Machine-learning estimates, not calculations

## TaB2(10-11) covered by FePt(101)
ML-predicted r²SCAN+rVV10 results
work per unit area to separate the interface into two free surfaces: 3.36 J/m2

## Fm-3m Au(100) on Cmcm BaPd(111)
ML-predicted r²SCAN+rVV10 results
work per unit area to separate the interface into two free surfaces: 2 J/m2

## R-3c Al2O3(0001) on C2/c Nb2O5(100)
ML-predicted r²SCAN+rVV10 results
work per unit area to separate the interface into two free surfaces: 1.14 J/m2

## La2O2S(01-11) covered by Hf3Ge2(111)
ML-predicted r²SCAN+rVV10 results
remark: this method failed a lab check: work of separation
work per unit area to separate the interface into two free surfaces: 1.51 J/m2

## PtSi(210) with an Au(001) overlayer
ML-predicted r²SCAN+rVV10 results
remark: this method has passed no lab check, and failed one on pairs that react
reversible work per unit area to separate the interface into two free surfaces: 2.34 J/m2

## Sb(0001) covered by Pb(111)
ML-predicted r²SCAN+rVV10 results
work per unit area to separate the interface into two free surfaces: 0.54 J/m2

## Pnma Pt2Ge3(201) on P63/mmc TiSe(10-10)
ML-predicted r²SCAN+rVV10 results
work per unit area to separate the interface into two free surfaces: 1.44 J/m2

## Au(110) covered by PtAl(110)
ML-predicted r²SCAN+rVV10 results
work per unit area to separate the interface into two free surfaces: 2.96 J/m2

## Ru(10-11) covered by Ta(111)
ML-predicted r²SCAN+rVV10 results
work per unit area to separate the interface into two free surfaces: 5.49 J/m2

## BaS(100) covered by Cu(100)
ML-predicted r²SCAN+rVV10 results
remark: this method failed a lab check: work of separation
work per unit area to separate the interface into two free surfaces: 0.87 J/m2

## Ge(100) covered by CsPbCl3(100)
ML-predicted r²SCAN+rVV10 results
work per unit area to separate the interface into two free surfaces: 0.38 J/m2

## cubic ZnS(110) covered by TmTl(110)
ML-predicted r²SCAN+rVV10 results
remark: this method failed a lab check: work of separation
work per unit area to separate the interface into two free surfaces: 1.61 J/m2